Machine-learning estimates, not calculations

When the interface between Ca(111) and Pd2Si(0001) (Fe2P structure) is calculated with estimated r2SCAN+rVV10 (remark: this method has passed no lab check, and failed one on pairs that react), the work of separation (WoS) is 2.3 J/m^2.
We ran estimated r2SCAN+rVV10 on rhombohedral Cs2O(10-14)/B3 BeTe(110) and found that its work of interfacial separation is 0.4 J/m^2.